Q: What does ML-HSE06 + SOC give for In0.375Ga0.625Sb/In0.25Al0.75As0.4375Sb0.5625 on InAs(001) (remark: this method failed a lab check)?
A: The conduction band discontinuity ΔEc (positive if higher in In0.25Al0.75As0.4375Sb0.5625) is 0.41 eV.

Q: What does ML-r2SCAN with HSE06 band edges give for RhPb2 in contact with GaAs(001) (remark: this method failed a lab check)?
A: The Schottky barrier to the conduction band is 0.75 eV.

Q: What does ML-DFT-r2SCAN give for a dilute Y impurity in β-W?
A: The solution energy relative to the elemental solute is 2.91 eV.

Task: estimate the ML-RPBE result for the (10-10) face of hexagonal Mg3Ga (space group P63/mmc, hexagonal).
Answer: chlorine adsorption energy calculated with the RPBE functional -1.68 eV